Estimated by a model fitted to DFT

ML-estimated r2SCAN+rVV10 gives a film of rhombohedral LaCuO<sub>3</sub>(01-12) on cubic TmMg(100) an ideal work of separation of 7.89 J m-2.
ML-estimated r2SCAN+rVV10 gives a film of hexagonal PtSn(10-11) on monoclinic BiSe<sub>2</sub>(10-1) (remark: this method failed a lab check: work of separation) an ideal work of separation of 1.42 J m-2.
ML-estimated r2SCAN+rVV10 gives a film of tetragonal ZnCN<sub>2</sub>(110) on orthorhombic Y<sub>3</sub>TaO<sub>7</sub>(110) an ideal work of separation of 1.05 J m-2.
ML-estimated r2SCAN+rVV10 predicts that Fm-3m PaAs(100) on P-3m1 Co2AlSi2(01-11) has an ideal work of separation of 2.28 J m-2.
ML-estimated r2SCAN+rVV10 gives Pnma ZrGe(010) on I-42d AgGaSe2(101) (remark: this method failed a lab check: work of separation) an ideal work of separation of 1.48 J m-2.
ML-estimated r2SCAN+rVV10 gives zircon-type YVO<sub>4</sub>(110) with a Hf(0001) overlayer (remark: this method failed a lab check: a work of adhesion's change between two substrates) an ideal work of separation of 2.6 J m-2.
ML-estimated r2SCAN+rVV10 gives Pm-3m HoRh(110) on C2/c Ta2O5(110) (remark: this method failed a lab check: work of separation) an ideal work of separation of 2.17 J m-2.
ML-estimated r2SCAN+rVV10 predicts that a film of cubic AlAs(111)A on hexagonal CdS(0001)A has an ideal work of separation of 1.35 J m-2.
ML-estimated r2SCAN+rVV10 predicts that a film of tetragonal MoSi<sub>2</sub>(101) on tetragonal K<sub>2</sub>HgO<sub>2</sub>(001) (remark: this method failed a lab check: work of separation) has an ideal work of separation of 0.72 J m-2.
ML-estimated r2SCAN+rVV10 gives Ir(111) on MgF2(100) (rutile structure) (remark: this method failed a lab check: a work of adhesion's change between two substrates) an ideal work of separation of 0.44 J m-2.
ML-estimated r2SCAN+rVV10 predicts that Pm-3m SmRh(110) on Ama2 Sr2SnS4(100) (remark: this method failed a lab check: work of separation) has an ideal work of separation of 1.4 J m-2.
ML-estimated r2SCAN+rVV10 predicts that a film of TaN(10-10) (P-62m) on cubic Nb<sub>3</sub>Sn(110) has an ideal work of separation of 4.78 J m-2.